Output of a DFT surrogate for known or invented materials (not simulated directly):

a-ZrP (atomic ratio Zr:P = 58:42) | ML-r2SCAN meta-GGA (remark: a learned potential made the glass) | formation energy relative to the pure elements: -1.08 eV/atom